Estimates for ideal, clean interfaces

[ML-predicted r2SCAN+rVV10] fcc Pt(100)/C15 NdMg2(100) stack: work of separation (WoS) = 4.56 J/m2
[ML-predicted r2SCAN+rVV10] AlB2-type YSi2(11-20)/fcc Au(100) stack: work of separation (WoS) = 2.22 J/m2